Approximate values: calculated results with some random noise added.

With approximate r2SCAN+rVV10 with HSE06 band edges, the conduction band offset of the top layer with respect to the bottom layer for a bilayer with W0.5Mo0.5S2 on top of WTeS is 0.42 eV.
With exchange and correlation described by approximate PBE0, the pair binding energy ((Al_Zn–Vac_O)^1+ from Al_Zn^1+ + Vac_O^0, positive if bound) for a Vac_O-Al_Zn pair in InGaZnO4 (P2/m, No. 10, modeled as an ordered alloy) is -0.33 eV.
If approximate DFT-r2SCAN is used for a Vac_O-Mg_Al pair in rhombohedral perovskite LaAlO3, the resulting E(d = 4.34 Å) − E(nearest pair) for q = +1 (lowest found) is about 0.02 eV.
What does approximate r2SCAN (VASP, on a learned potential's structure, cutoff ev: 450, mesh ang: 32, semicore: True) give for the segregation energy per defect of a (11-21) grain boundary in Ru with O in hole 1? -0.8 eV.
The conduction band offset of the top layer with respect to the bottom layer for a bilayer with HfSeS on top of W0.75Mo0.25Se2, according to approximate r2SCAN+rVV10 with HSE06 band edges, is -1.0 eV.
In the case of a film of GaTi on SiO2 (remark: a learned potential made the glass), the work of adhesion W_ad for rigid separation from approximate DFT-r2SCAN is about 0.48 J/m^2.
According to approximate HSE06 + SOC, the conduction band offset of the second layer with respect to the first layer for the Mg0.875Hg0.125Se/Hg0.5625Cd0.4375S0.875Te0.125 interface (substrate: InP(001)) equals -1.15 eV.
The approximate DFT-r2SCAN functional places the three-dimensional migration energy for Si migration by the interstitial mechanism in LiTaO3 (R3c, rhombohedral, charge +4) at 2.46 eV.
